Machine-learning estimates, not calculations

{"compound": "Fm-3m Pt(111) on I4/mcm Mo5Si3(100)", "method": "surrogate r2SCAN+rVV10", "interfacial work of separation [J/m2]": 4.91}